ML-HSE06 predicts that the (1-12) surface plane of Cs16RaSr7Br28Cl4 (space group P-1, No. 2) (from the bulk band edges) has an ionization potential (IP) of 6.56 eV.
ML-HSE06 gives the (100) surface plane of ordered Ba0.25Sr0.75MnO3 (space group I4mm, No. 107) (from the bulk band edges) an ionization potential (IP) of 6.74 eV.
ML-r2SCAN+rVV10 predicts that the (11-20) surface plane of ZnIn4As4S (space group R3m, No. 160) (from the bulk band edges) has an ionization potential (IP) of 4.95 eV.
ML-r2SCAN+rVV10 gives the (001) surface plane of CeSO4·5H2O (space group P-1, No. 2) (from the bulk band edges) an ionization potential (IP) of 6.80 eV.
ML-r²SCAN gives the (110) surface plane of HO2 (space group Pa-3, No. 205) (from the bulk band edges) an ionization potential (IP) of 7.75 eV.
ML-HSE06 predicts that the (001) surface plane of Zr2O2SeS (space group P2_1, No. 4) (from the bulk band edges) has an ionization potential (IP) of 7.44 eV.
ML-HSE06 predicts that the (100) surface plane of ordered Sn0.2Ge0.4Si0.4 (space group I-4, No. 82) (from the bulk band edges) has an ionization potential (IP) of 4.91 eV.
ML-r²SCAN gives the (130) surface plane of ordered Ba0.75Sr0.25O (space group Cmmm, No. 65) (from the bulk band edges) an ionization potential (IP) of 3.15 eV.
ML-r²SCAN predicts that the (0001) surface plane of MgCo2Be8Si (space group R3m, No. 160) (from the bulk band edges) has an ionization potential (IP) of 4.31 eV.
ML-r²SCAN predicts that the (001) surface plane of PbCuTe2O7 (space group Pbcm, No. 57) (from the bulk band edges) has an ionization potential (IP) of 5.49 eV.
ML-r²SCAN predicts that the (100) surface of C16H19OP (space group P21) (from the bulk band edges) has an ionization potential (IP) of 5.18 eV.
ML-r²SCAN gives the (11-20) surface plane of AcBiOF4 (space group P3m1, No. 156) (from the bulk band edges) an ionization potential (IP) of 6.57 eV.
ML-r2SCAN+U gives the (001) surface of Sr3Fe2O5F2 (space group I4/mmm) (from the bulk band edges) an ionization potential (IP) of 4.05 eV.
ML-HSE06 predicts that the (101) surface of Mg3Be2Cd3S16 (space group Fmmm) (from the bulk band edges) has an ionization potential (IP) of 5.94 eV.
ML-r²SCAN predicts that the (110) surface plane of SrZnGe2O6 (space group C2/c, No. 15) (from the bulk band edges) has an ionization potential (IP) of 7.47 eV.
ML-r²SCAN gives the (001) surface plane of FeSbS (space group P2_1/c, No. 14) (from the bulk band edges) an ionization potential (IP) of 4.81 eV.